Crystal; Space group; System; Theory; Remark; Result
Si–As–Se glass (7 at.% Si, 31 at.% As and 62 at.% Se); -; -; an ML model of a learned potential; -; ρ 3.97 g/cm³
monoclinic LiInSi₂Mo₂W₄O₂₀; No. 14; -; ML-DFT (r2SCAN); -; electron band mass 4.7 mₑ
orthorhombic TiSbSi; No. 43; (010) slab; ML-DFT (r2SCAN); -; electron work function 4.25 eV
monoclinic Na₂Li₇TiPO₉; No. 8; -; ML-DFT (r2SCAN); -; average LTC at 300 K excluding isotope scattering, from r2SCAN Boltzmann transport calculations 3.3 W/(m K)
orthorhombic TiO₂; No. 61; point defect Hᵢ; an ML model of the study of a defect (r2SCAN, against HSE06's band edges); further charges may be stable; ΔEf of the defect at midgap under optimal growth conditions for its formation -0.37 eV
interface between ZrB₁₂ and 4H-SiC(0001); -; -; ML-r2SCAN with HSE06 band edges; this method failed a lab check; electron injection barrier 0.90 eV
tetragonal NiRh₂InB; No. 123; -; ML-DFT (r2SCAN); -; formation energy from the elements -0.38 eV atom⁻¹
trigonal Fr₂W₃Te₇I₆; No. 157; (213̄0) slab; ML-r2SCAN+rVV10; -; ionization potential (IP) 5.24 eV
CaSnTe2; R-3m; neutral Te vacancy, Te-rich; ML-DFT (r2SCAN); -; E_form 3.09 eV
AlP0.6875Sb0.3125/AlAs0.6875P0.3125 on GaAs(001); -; -; ML-HSE06 with spin–orbit coupling; this method failed a lab check; VBM of AlP₀.₆₈₇₅Sb₀.₃₁₂₅ relative to AlAs₀.₆₈₇₅P₀.₃₁₂₅ 0.52 eV
a-HfO₂ with a crystalline TaYN₂ metal gate, with 4.5 interfacial O atoms per nm²; -; -; ML-DFT (r2SCAN); "a learned potential made the glass; this method failed a lab check"; effective workfunction Φ_eff 3.79 eV
a-ZrO₂ with a crystalline TaWC₂ metal gate, with 2 interfacial O atoms per nm²; -; -; ML-DFT (r2SCAN); a learned potential made the glass; unrelaxed interfacial separation energy per unit area 3.59 J/m²
P42/mnm TiO2(100) on F-43m InP(110), fit 2; -; -; ML-r2SCAN+rVV10 with HSE06 band edges; -; VBM of TiO₂ relative to InP -2.32 eV
amorphous C74Hf26 oxide; -; -; ML-r2SCAN+rVV10; a learned potential made the glass; energy of formation from the elements -2.61 eV atom⁻¹
monoclinic Tl₂CeBeTe₄; No. 10; -; ML-hybrid DFT (HSE06); -; predicted energy band gap 0.48 eV
amorphous Fe74P15B11; -; -; ML-DFT (r2SCAN); a learned potential made the glass; energy of formation from the elements -0.08 eV atom⁻¹
aluminum silicon lanthanum oxide glass (Si/(Al+Si+La) = 0.37, La/(Al+Si+La) = 0.25); -; -; an ML model of a learned potential; -; ρ 3.64 g/cm³
LaAlₓY₁₋ₓO₃ (x = 0.5)/KTaₓNb₁₋ₓO₃ (x = 0.5), coherently strained to (001)-oriented SrZr₀.₇₅Sn₀.₂₅O₃; -; -; an ML model of a dielectric-dependent hybrid with spin–orbit coupling; this method failed a lab check; VBM of LaAl₀.₅Y₀.₅O₃ relative to KTa₀.₅Nb₀.₅O₃ -0.25 eV
hexagonal GdAu₃O₆; No. 186; point defect Si_Gd; ML-hybrid DFT (HSE06); further charges may be stable; (1+/0) donor level above the valence band 1.87 eV
Ir with C in solid solution (600 K); -; -; ML-DFT (r2SCAN); -; free energy of grain boundary segregation -1.21 eV
interface between PtTe and diamond(111); -; -; ML-r2SCAN with HSE06 band edges; this method failed a lab check; electron injection barrier 4.03 eV
a-HfO₂ with a crystalline Zr₃Mo metal gate, with 2 interfacial O atoms per nm²; -; -; ML-DFT (r2SCAN); "a learned potential made the glass; this method failed a lab check"; effective workfunction Φ_eff 3.56 eV
LaRhO₃(001) contacted by Hf₅Ge₃(101̄0); -; -; ML-r2SCAN+rVV10 with HSE06 band edges; this method failed a lab check; electron injection barrier 0.83 eV
zero-dimensional perovskite Cs₄SnBr₆; -; -; ML-r2SCAN+rVV10; -; formation energy from the elements -1.75 eV atom⁻¹